Estimated by a model fitted to DFT

formula, method, remark, work of separation [J m⁻²]
rhombohedral RbSmO2(10-14) with a cubic HfRu(100) overlayer, ML-estimated r2SCAN+rVV10, this method failed a lab check: work of separation, 1.45